Machine-learning estimates for known or invented materials (not calculations):

Q: What does ML-r2SCAN+rVV10 give for a neutral missing sulfur atom (V_{S}) in monoclinic CsS₂Sb (P2₁/c) (under sulfur-rich conditions)?
A: The formation energy E_f is 1.62 eV.

Q: What does ML-DFT-r2SCAN give for a neutral missing calcium atom (V_{Ca}) in orthorhombic AsCa₂NO₃ (Pnma) (under calcium-rich conditions)?
A: The formation energy E_f is 8.24 eV.

Q: What does ML-DFT-r2SCAN give for a neutral missing platinum atom (V_{Pt}) in hexagonal Ag₃Pt₆Si₂Sr₃ (P6̄) (under platinum-rich conditions)?
A: The formation energy E_f is 1.18 eV.

Task: estimate the ML-DFT-r2SCAN result for a neutral Se vacancy in In2TeSe2 (I41md) (Se-rich).
Answer: formation energy E_f 1.96 eV

Q: What does ML-DFT-r2SCAN give for a neutral O vacancy in Al2SiO5 (Imm2) (O-rich)?
A: The formation energy E_f is 6.03 eV.

Task: estimate the ML-DFT-r2SCAN result for a neutral missing carbon atom (V_{C}) in orthorhombic C₂GdMo (Pnma) (under carbon-rich conditions).
Answer: formation energy E_f 0.44 eV

Task: estimate the ML-DFT-r2SCAN result for a neutral O vacancy in Ba2Cu3O6 (Fmmm) (O-rich).
Answer: formation energy E_f 0.93 eV

Q: What does ML-DFT-PBEsol give for a neutral missing nitrogen atom (V_{N}) in tetragonal La₃N₆Nb₂ (I4/mmm) (under nitrogen-rich conditions)?
A: The formation energy E_f is 2.65 eV.

Task: estimate the ML-DFT-r2SCAN result for a neutral missing zirconium atom (V_{Zr}) in orthorhombic La₃Mn₄Zr₄ (Immm) (under zirconium-rich conditions).
Answer: formation energy E_f 1.89 eV

Task: estimate the ML-DFT-r2SCAN result for a neutral N vacancy in WMo35N19 (Cm) (N-rich).
Answer: formation energy E_f 0.57 eV

Q: What does ML-DFT-r2SCAN give for a neutral missing silver atom (V_{Ag}) in orthorhombic Ag₉CaGeNd₆Rh₁₃ (Cmce) (under silver-rich conditions)?
A: The formation energy E_f is 0.75 eV.

Q: What does ML-DFT-r2SCAN give for a neutral missing oxygen atom (V_{O}) in monoclinic HgWO₄ (mercury tungstate) (P2/c) (under oxygen-rich conditions)?
A: The formation energy E_f is 3.03 eV.